Estimates, from a fitted model

Columns: ML-estimated thermal conductivity k [W/(cm K)]; ML-estimated average atomic volume [Å³ per atom]; ML-estimated bulk modulus K [GPa]
As2Ba4S = 0.0067, 34.8, 34.6
NaTi2EuO6 = 0.0296, 11.45, 177
RbPb2Cl5 = 0.00472, 28.5, 18.6
CeCuAs2 = 0.073, 20.0, 86
LiY0.9Lu0.1F4 = 0.0490, 11.91, 82
Sb2Te2.74Se0.26 = 0.0098, 31.6, 37.2
Y3AlS6 = 0.0188, 22.5, 75
Cu3NbS3.56Se0.44 = 0.0289, 20.4, 44.7